Surrogate-model predictions

Re(0001) on PdSi(111) (MnP structure)
functional: estimated r²SCAN+rVV10
remark: this method has passed no lab check, and failed one on pairs that react
work of interfacial separation per unit area: 3.85 J/m2

orthorhombic zirconium disilicide (010)/trigonal silver subfluoride (10$\bar{1}$0) interface
functional: estimated r²SCAN+rVV10
interface separation energy: 2.75 J/m2

P6/mmm YGa2(0001) on R-3m Bi2Te2Se(0001)
functional: estimated r²SCAN+rVV10
remark: this method failed a lab check: work of separation
interface separation energy: 1.96 J/m2

cubic TiTc(110)/tetragonal Hf$_3$Te$_2$(001) interface
functional: estimated r²SCAN+rVV10
interface separation energy: 1.59 J/m2

cubic ruthenium disulfide (100)/tetragonal potassium azide (112) interface
functional: estimated r²SCAN+rVV10
interface separation energy: 0.63 J/m2

Pbcn FeAl3Si2(001) on Pm-3m SrHg(100)
functional: estimated r²SCAN+rVV10
interface separation energy: 2.14 J/m2

yttrium fluoride (001)/Pt$_3$Sn(111) interface
functional: estimated r²SCAN+rVV10
remark: this method failed a lab check: a work of adhesion's change between two substrates
work of interfacial separation per unit area: 0.63 J/m2

tetragonal PdHg(110)/rhombohedral GST124(0001) interface
functional: estimated r²SCAN+rVV10
remark: this method failed a lab check: work of separation
interface separation energy: 0.87 J/m2

calcium molybdate (112)/gold(001) interface
functional: estimated r²SCAN+rVV10
remark: this method failed a lab check: a work of adhesion's change between two substrates
work of interfacial separation per unit area: 0.59 J/m2

cubic LuIr$_2$(111)/trigonal V$_6$C$_5$(0001) interface
functional: estimated r²SCAN+rVV10
interface separation energy: 5.41 J/m2

cubic copper(110)/cubic rhodium(111) interface
functional: estimated r²SCAN+rVV10
interface separation energy: 3.76 J/m2

monoclinic hafnium tritelluride (001)/hexagonal cadmium(0001) interface
functional: estimated r²SCAN+rVV10
interface separation energy: 0.63 J/m2